Estimates for ideal, clean interfaces

compound  method  remark  work of separation [J/m²]
ZrRu(111) grown on Ta(111)  ML-estimated r2SCAN+rVV10  -  6.62
ScPd3(110) grown on Li2Te(111)  ML-estimated r2SCAN+rVV10  this method failed a lab check: work of separation  1.49
ErMg(110) grown on ZrSi2(010)  ML-estimated r2SCAN+rVV10  -  3.17
TiSi2(021) (Cmcm) grown on Ca2PI(0001)  ML-estimated r2SCAN+rVV10  this method failed a lab check: work of separation  0.23